* amorphous Si60Al28Mo12 oxynitride with 5% N: ML-r2SCAN+rVV10 (remark: a learned potential made the glass) average bond distance 1.725 Å
* orthorhombic CaLaCuSe2S (space group Cmcm): ML-r2SCAN shifted to the HSE06 gap α_direct at λ = 589 nm 0.1 per μm
* Ba2MgTe3O12 (space group R-3m): ML-r2SCAN+U predicted SOC-corrected band gap 2.51 eV
* monoclinic Cu2Os3O8 (space group C2/m): ML-PBEsol+U vibrational part of the static dielectric constant 4.53